Estimates for ideal, clean interfaces

MnP-structured PdSi(011) covered by Al3Sc(111)
functional: ML-predicted r2SCAN+rVV10
remark: this method has passed no lab check, and failed one on pairs that react
W_sep: 2.57 J m⁻²

Co2B(211) [I4/mcm] deposited on Hf(10-10) [P6_3/mmc]
functional: ML-predicted r2SCAN+rVV10
W_sep: 4.68 J m⁻²

RbF(100) [Fm-3m] deposited on HfO2(100) [P4_2/nmc]
functional: ML-predicted r2SCAN+rVV10
W_sep: 0.98 J m⁻²

R-3c LaCuO3(01-12) on I-42m Ag2ZnSnS4(001)
functional: ML-predicted r2SCAN+rVV10
remark: this method failed a lab check: work of separation
W_sep: 0.96 J m⁻²

AuSn4(010) [Ccce] deposited on Ti3AlN(100) [Pm-3m]
functional: ML-predicted r2SCAN+rVV10
W_sep: 2.29 J m⁻²

ZrMo2(100) [Fd-3m] deposited on VRh3(100) [Pm-3m]
functional: ML-predicted r2SCAN+rVV10
W_sep: 5.24 J m⁻²

Al(110) [Fm-3m] deposited on SrN2O6(110) [Pa-3]
functional: ML-predicted r2SCAN+rVV10
remark: this method failed a lab check: work of separation
W_sep: 1.82 J m⁻²

Fm-3m CaSe(100) on Pca21 PtGeSe(010)
functional: ML-predicted r2SCAN+rVV10
W_sep: 0.67 J m⁻²

Cu2CdGeSe4(103) [I-42m] deposited on CsCl(110) [Pm-3m]
functional: ML-predicted r2SCAN+rVV10
W_sep: 0.31 J m⁻²

Au(100) [Fm-3m] deposited on NbFeSb(110) [F-43m]
functional: ML-predicted r2SCAN+rVV10
remark: this method failed a lab check: work of separation
W_sep: 2.65 J m⁻²

C2/m Pt3Si(110) on C2/m In2Ge2O7(110)
functional: ML-predicted r2SCAN+rVV10
remark: this method failed a lab check: work of separation
W_sep: 1.8 J m⁻²

P6/mmm LaZn5(10-10) on P63/mmc CuS(0001)
functional: ML-predicted r2SCAN+rVV10
W_sep: 2.34 J m⁻²

HoRh(110) [Pm-3m] deposited on Cu2S(100) [P4_32_12]
functional: ML-predicted r2SCAN+rVV10
remark: this method failed a lab check: work of separation
W_sep: 2.16 J m⁻²

CaIn2P2(0001) [P6_3/mmc] deposited on SrZnF4(112) [I4_1/a]
functional: ML-predicted r2SCAN+rVV10
W_sep: 0.98 J m⁻²

Ga2O3(010) (β-gallia type) covered by Co(0001)
functional: ML-predicted r2SCAN+rVV10
remark: this method failed a lab check: a work of adhesion's change between two substrates
W_sep: 2.11 J m⁻²

MnAs(10-10) [P6_3/mmc] deposited on Pd3B(001) [Pnma]
functional: ML-predicted r2SCAN+rVV10
W_sep: 2.21 J m⁻²